formula; space group; theory; ε″ (interband, 5 eV)
V4Cr5Sn; P4/mmm, tetragonal; ML-r2SCAN; 10
Sc6Ga6Ag5Ir3; Cmm2, orthorhombic; ML-r2SCAN; 8.4
AgZn4; I4/m, tetragonal; ML-r2SCAN; 2.1
Y8CP3Se3; R-3m, rhombohedral; ML-r2SCAN; 7.8
La2MgGa2; C2, monoclinic; ML-r2SCAN; 7.7
RbSr2Ag6P2; Ibam, orthorhombic; ML-r2SCAN; 4.4
Fe8Co2Zn; C2/m, monoclinic; ML-r2SCAN; 5.5
Ni7TlSb2As2; I4/mmm; ML-r2SCAN; 6.6
IrPt; P4/mmm, tetragonal; ML-r2SCAN; 4.7
BaNi3As2; C2/m, monoclinic; ML-r2SCAN; 6.7
La4CoAgBi8Pt6; Pmmn; ML-r2SCAN; 9
SrTi2CuGa4; R-3m; ML-r2SCAN; 9
CaCo5Pd6; Cmmm; ML-r2SCAN; 5.6
Ca3In3Al8; Immm, orthorhombic; ML-r2SCAN; 3.6
Pt2Al; P-62m, hexagonal; ML-r2SCAN; 7.3
MgSrAu2In2; P-3m1, trigonal; ML-r2SCAN; 4.1